Surrogate-model predictions

Task: estimate the estimated HSE06 result for Cu on Hf's site next to N on O's site in monoclinic HfO2 (P21/c) (remark: shallow levels aren't counted).
Answer: (2+/3+) level relative to the valence band maximum 0.95 eV